Surrogate-model predictions

estimated hybrid DFT (HSE06) run on GaN, O_N–Na_i pair finished: pair binding energy (positive = bound) for (O_N–Na_i) (q = 0) formed from O_N (q = +1) + Na_i (q = +1) + 2 e⁻ = -0.22 eV
ML-estimated hybrid DFT (HSE06) run on 4H-SiC, Cl_C–N_C pair finished: pair binding energy (positive = bound) for (Cl_C–N_C) (q = +2) formed from Cl_C (q = +1) + N_C (q = +1) = -0.07 eV
estimated hybrid DFT (HSE06) run on 2H-MoS2 in P6_3/mmc, Be_Mo–N_i pair finished: pair binding energy (positive = bound) for (Be_Mo–N_i) (q = +1) formed from Be_Mo (q = 0) + N_i (q = +1) = 1.62 eV
surrogate hybrid DFT (HSE06) run on GaAs, Ge_Ga–In_Ga pair finished: pair binding energy (positive = bound) for Fermi level in the middle of the gap = 0 eV